LaPdSb (I41md) by ML-r2SCAN+rVV10 → plasma frequency 1.35 eV